These calculated values have been blurred a little, so none is exact

cubic GaAs, Mg–Cu complex (MgGa–CuGa) by approximate DFT-HSE06 -> binding energy of the complex (Cu(Ga)^-1 + Mg(Ga)^-1 ⇌ (Cu(Ga)-Mg(Ga))^-2, positive if bound) -0.09 eV
scandium oxide (Sc2O3) [#206], diffusion of Sc-site Mg via Sc vacancies, bixbyite, net charge -4 by approximate DFT-r2SCAN (remark: The guest and the vacancy have formal charges of one sign, so they may repel, and be kept together only by the definition) -> E_mig for 3D diffusion 2.28 eV
corundum (Al2O3), N–Ge complex (NO–GeAl) by approximate DFT-HSE06 -> binding energy of the complex (Ge(Al)^-1 + N(O)^-1 ⇌ (Ge(Al)-N(O))^-2, positive if bound) -0.19 eV
SiC [#186], Au hopping between interstitial positions, 4H, singly positive by approximate DFT-r2SCAN -> energy barrier for migration within the (0 0 1) plane 1.05 eV